Rough figures, taken from calculations and perturbed at random.

[approximate r2SCAN (VASP, relaxed, k points: 4)] The segregation energy relative to the bulk for Ga_Ge at the a-Ti0.50(Si,Ge)0.50/Si0.5Ge0.5 contact (plane 5, site 3, 1 Ge + 3 Si neighbours, sample 13) is about -0.1 eV.
For the arsenic dopant replacing silicon at site 2 of atomic plane 4 (coordinated by 4 Si) at the interface between silicon and amorphous Co0.50Si0.50, sample 2, approximate HSE06 + SOC gives the segregation energy relative to the bulk as about -0.77 eV.
According to approximate HSE06 + SOC, the segregation energy relative to the bulk for sample 1 of the Si/amorphous Ti0.50Si0.50 junction with Si replaced by Sb at site 8 of the film (neighbour shell of 7 Ti and 1 Si) equals -0.15 eV.
Using approximate r2SCAN (VASP, relaxed), we find that the segregation energy relative to the bulk for the sulfur dopant replacing silicon at site 1 of atomic plane 5 (coordinated by 4 Si) at the interface between silicon and amorphous Ti0.50Si0.50, sample 17 is -0.31 eV.
Applied to Se for Ge in plane 5 (site 8, with 1 Ge and 3 Si as neighbours) at a contact of amorphous Ti0.50(Si,Ge)0.50 on Si0.5Ge0.5, wide sample 3, approximate r2SCAN (VASP, unrelaxed) gives the segregation energy relative to the bulk as about -0.7 eV.
Property: segregation energy relative to the bulk; system: S for Ge in plane 1 (site 4, with 2 Ti and 3 Ge as neighbours) at a contact of amorphous Ti0.50Ge0.50 on Ge, sample 3; approximate r2SCAN (VASP, relaxed, force limit: 0.01) value: about -1.84 eV.
The predicted segregation energy relative to the bulk for B for Si in plane 4 (site 1, with 4 Si as neighbours) at a contact of amorphous Ni0.50Si0.50 on Si, sample 4, using approximate HSE06 + SOC, is -0.30 eV.
[approximate HSE06 + SOC] The segregation energy relative to the bulk for the sulfur dopant occupying germanium site 3 in atomic plane 3, surrounded by 1 Ti, 1 Ge and 2 Si atoms, in sample 3 of the interface between Si0.5Ge0.5 and amorphous Ti0.62(Si,Ge)0.38 is -2.22 eV.
As for the sulfur interstitial at site 1 (4 Ti, 2 Ge and 1 Si neighbours) in an amorphous Ti0.62(Si,Ge)0.38 contact layer on Si0.5Ge0.5 (sample 4), the segregation energy relative to the bulk with approximate r2SCAN (Ansatz, on VASP's structure, k points: 4) comes out at -2.80 eV.
